Estimates, from a fitted model

Columns: ML-estimated C_11 [GPa]; ML-estimated enthalpy of formation [eV/at.]
CGe: 399, 0.12
Hf₀.₉₁Gd₀.₀₉O₁.₉₀₉: 364, -3.88
Al₄Ga₃Mn: 154, -0.13
ordered Cs₀.₅Rb₀.₅: 3.56, -0.05
AlEu₉Ga₃P₁₀: 107, -1.21
CuPt3O4: 268, -0.53
Ta4TeMoPd: 254, -0.27
ordered Cs₀.₅Rb₀.₅Br: 33.0, -2.07
Cd₂Si (Fm3̄m): 107, 0.03
CFeMnV: 364, -0.24
Rb₂S₁₅Ti₄Tm₄: 89, -1.83
CaPt: 117, -0.86
Fe1.55SiV1.45: 419, -0.45
Co₀.₂Be₀.₈: 319, -0.21
Mg3Al2Ti3O12: 297, -3.29
Mo₃Sb₆.₁O₀.₉: 191, -0.29
Li₂Se₄W: 31.2, -0.77
Hf₀.₅₆Y₀.₄₄O₁.₉₀₉: 323, -3.87
La₂S₇Ti₂: 112, -1.94
NbSe₀.₂S₁.₈: 174, -1.18
Br₉Cd₂NiRb₃: 32.5, -1.40
TlCaH3: 58, -0.29
NbAlAu2: 194, -0.34
Sn₄P₂.₅₅As₀.₁: 108, -0.14
Cl₁₀Na₃Ni₃Tl: 42.3, -1.40
Fe₀.₈₆Ni₀.₁₄: 198, 0.00
CoGeRh₂: 272, -0.35
Pd₀.₃Ir₀.₇: 463, 0.03
In₀.₈₅Al₀.₁₅P: 107, -0.41
Cl₈FeRb₆: 32.3, -2.02
Gd₄Mg₃: 60, -0.13
CeRh₄Sb₁₂: 174, -0.47